Surrogate-model predictions

Hf occupying one Si site and the Na_Si substitutional defect side by side in α-quartz SiO2 was studied in ML-HSE06, where its binding energy (positive if they attract) (Hf_Si(0) + Na_Si(-3) → Hf_Si–Na_Si(-3)) equals 0.24 eV.

The nearest-neighbour configuration of one N atom in place of a host As atom and interstitial F in zinc-blende GaAs was studied in ML-HSE06, where its fixed-charge binding energy for N_As(0) + F_i(-1) → N_As–F_i(-1) equals 0.34 eV.

The first-neighbour pair formed by the P_O substitutional defect and substitutional In on the Hf site in monoclinic HfO2 was studied in estimated HSE06, where its pair binding energy for a Fermi level at the conduction band's bottom equals 0.23 eV.

Within ML-HSE06, Al in place of one Ga atom next to Ta replacing a Ga atom in wurtzite GaN is found to have a binding energy (positive if they attract) (Al_Ga(0) + Ta_Ga(0) → Al_Ga–Ta_Ga(0)) of 0.03 eV.

Within estimated HSE06, an interstitial Mn atom paired with one H atom in an interstitial position at nearest-neighbour distance in diamond (C) is found to have a neutral binding energy of 3.61 eV.

Within estimated HSE06, Cd on Ga's site next to a vacancy of O in beta-Ga2O3 [C2/m] is found to have an equilibrium binding energy at the host's own trapped hole's level of 0.3 eV.

Within surrogate HSE06, substitutional N on the Si site in the first coordination shell of the Na interstitial in silicon is found to have a pair binding energy for a Fermi level at the valence band's top of -0.16 eV.

A gallium atom occupying an oxygen site next to an extra, interstitial nitrogen atom in monoclinic ZrO2 was studied in ML-predicted HSE06, where its charge-conserving binding energy for Ga_O(-1) + N_i(-2) → Ga_O–N_i(-3) equals 0.29 eV.

Within ML-estimated HSE06, the first-neighbour pair formed by one Zn atom in place of a host Y atom and N occupying one O site in bixbyite Y2O3 is found to have a binding energy with pair and constituents neutral of 1.87 eV.

The 1NN complex of a single Y atom replacing Hf with a single N interstitial in HfZrO4 [Pc] (an ordered alloy) was studied in ML-predicted HSE06, where its reaction energy gain for Y_Hf(-1) + N_i(+2) → Y_Hf–N_i(+1) equals 0.55 eV.

Within surrogate HSE06, Ga at an O site paired with interstitial Ni in bixbyite In2O3 is found to have a binding energy (positive if they attract) (between neutral defects) of 1.5 eV.

The 1NN complex of Al at a site normally held by Si with the Na interstitial in 4H-SiC was studied in ML-HSE06, where its binding energy (positive if they attract) (between neutral defects) equals 3.61 eV.

The Si_Sn-Ta_Sn complex in rutile SnO2 was studied in ML-predicted HSE06, where its pair binding energy at total charge +1 equals 0.21 eV.

Within surrogate HSE06, the Zr-on-In substitution and interstitial F side by side in InGaZnO4 [P2/m] (an ordered alloy) is found to have a binding energy (positive if they attract) (Zr_In(+1) + F_i(-1) → Zr_In–F_i(0)) of 0.55 eV.

The Y-on-Al substitution and Ni at an interstitial site on neighbouring sites in wurtzite AlN was studied in surrogate HSE06, where its Fermi-level-dependent binding energy at mid-gap equals 0.28 eV.

Within surrogate hybrid DFT (HSE06), a C dopant on an O site next to interstitial vanadium in wurtzite zinc oxide [P6$_{3}$mc] is found to have a pair binding energy (energy cost of separating the pair) for (C$_\text{O}$–vanadium$_\text{i}$)$^{+3}$ from C$_\text{O}^{0}$ + vanadium$_\text{i}^{+3}$ of 1.2 eV.